Estimates only: a machine-learned model predicted what each named method would give, and no value below is a calculation or measurement. Some random noise has been added.

Entry for an overlayer of Cu(001) on ζ-Fe2N-type Mo2C(111) with 0.25 ML of H at the buried interface (remark: this method has passed no lab check, and failed one on pairs that react): surrogate r2SCAN+rVV10 separation energy per unit area (after relaxation, impurity kept on the side that minimizes the energy) = about 2.8 J/m².
Within the surrogate r2SCAN approximation, the interfacial work of separation (both surfaces relaxed, impurity retained by the one that binds it more strongly) for the La(111)/Al-ended 312 MAX-type Ti3AlC2(0001) boundary decorated with 12.3 atoms/nm² of F (remark: not checked against measurements) takes the value 0.3 J/m².
For the impurity-modified work of separation of RuAl(110) bonded to ζ-Fe2N-type Mo2C(111) with 11.6 C atoms per square nanometre in between (remark: this method has passed no lab check, and failed one on pairs that react), surrogate r2SCAN+rVV10 yields 3.5 J/m2.
The surrogate r2SCAN+rVV10 prediction for the relaxed adhesion energy (work per area to split the interface, minimized over which surface keeps the impurity) of the V(110)/V-ended 211 MAX-type V2AlC(0001) interface after the addition of Cl at 12.2 atoms per nm² (remark: this method has passed no lab check, and failed one on pairs that react) is 1.77 J/m2.
Question: For Ag(111) bonded to CuAl2-type Ni2B(112) with Zr impurities at 2.8e14 cm⁻² in between (remark: this method has passed no lab check, and failed one on pairs that react), what is the relaxed adhesion energy (work per area to split the interface, minimized over which surface keeps the impurity) in surrogate r2SCAN+rVV10? Answer: about 2.4 J/m2.
Using surrogate r2SCAN+rVV10, we find that the impurity-modified work of separation for the W(110)/molybdenum disilicide-type MoSi2(101) boundary decorated with O at 1/3 monolayer coverage (remark: this method has passed no lab check, and failed one on pairs that react) is about 2.5 J/m².
Surrogate r2SCAN+rVV10 work of separation for Ga-ended Ti2GaC(0001) (211 MAX structure) covered first with 1 ML of S and then with Sn(100) (remark: this method has passed no lab check, and failed one on pairs that react): 0.86 J/m².
Applied to an interface holding 2.6 H atoms per square nanometre between CuAu(101) and calcium hexaboride-type YB6(111) (remark: not checked against measurements), surrogate r2SCAN gives the work of separation as 1.19 J/m².
With exchange and correlation described by surrogate r2SCAN+rVV10, the impurity-modified work of separation for rutile-type TiO2(101) coated with Rh(111), with 7.0 S atoms per square nanometre at the boundary (remark: this method failed a lab check: a work of adhesion's change between two substrates) is about 0.4 J/m².
As for the Sn(100)/W-ended tungsten carbide-type WC(0001) boundary decorated with a sheet density of 3.4e14 H atoms per cm² (remark: not checked against measurements), the work of adhesion (energy per area to part the interface into relaxed surfaces, leaving the impurity where the energy is lower) with surrogate r2SCAN comes out at about 2.42 J/m².
In the case of a layer of Ga(010) on a substrate of Y2O3(110) (bixbyite structure) with 1.12 ML of H sandwiched between them (remark: not checked against measurements), the separation energy per unit area (after relaxation, impurity kept on the side that minimizes the energy) from surrogate r2SCAN is 0.5 J/m².
With the surrogate r2SCAN functional, the work of separation (relaxed, with the impurity staying on whichever surface gives the lower energy) for the Mg(0001)/HfO2(-111) (baddeleyite structure) junction incorporating B at a coverage of 1.20 ML (remark: not checked against measurements) works out to 0.9 J/m2.
The surrogate r2SCAN+rVV10 value of the work of separation (relaxed, with the impurity staying on whichever surface gives the lower energy) for a film of Mo(110) on CrB-type NbB(111) with H impurities at 8.7e14 cm⁻² at the interface (remark: this method has passed no lab check, and failed one on pairs that react) is 3.73 J/m².
Density functional theory with surrogate r2SCAN+rVV10 puts the relaxed separation work (lower of the values for leaving the impurity on the film or on the substrate) for the Au(111)-on-O-ended delafossite-type PtCoO2(0001) interface carrying N at a coverage of 0.14 ML (remark: this method has passed no lab check, and failed one on pairs that react) at 1.6 J/m².
[surrogate r2SCAN] The relaxed work of separation (cost per unit area of detaching the film, with the impurity on the more favourable face) for Hf-ended HfB2(0001) (aluminium diboride structure) covered first with 0.75 ML of Mn and then with In(101) (remark: not checked against measurements) is about 2.9 J/m².
